Estimates, from a fitted model

Columns: ML-estimated formation enthalpy [eV/atom]; ML-estimated mean atomic volume [Å³]; ML-estimated total thermal conductivity [W/(m K)]; ML-estimated α_L [10⁻⁶/K]
GdGe2Pt2, -0.9 18.33 13.7 12
Cu$_{6}$Ge$_{4}$S$_{9}$, -0.38 18.59 2.25 10
KGeI3, -0.9 40.4 0.464 30
La$_{3}$Na$_{3}$HCl$_{13}$, -2.4 25.4 1.03 25
CoAs$_{6}$, -0.12 18.97 3.29 12
Rb3Ga2, -0.13 46.6 5.2 38
BaCl$_{2}$O$_{6}$, -0.9 16.24 1.56 37
Cl2Se, -0.34 28.8 1.40 35
Ta2O3, -2.6 12.56 7.1 5.8
Ni$_{4}$Nb (Pnma, orthorhombic), -0.24 12.02 22.1 10
As2BaFe2O7, -1.9 13.94 2.11 12
NIO$_{3}$, -0.14 16.25 1.53 33
thulium orthotantalate, -3.6 12.04 2.88 9
Ni$_{4}$Al$_{13}$, -0.40 14.72 38.1 14
V$_{6}$Ni$_{11}$O$_{26}$, -1.8 10.57 6.2 10
Co$_{2}$BaO$_{3}$, -1.8 14.54 2.70 13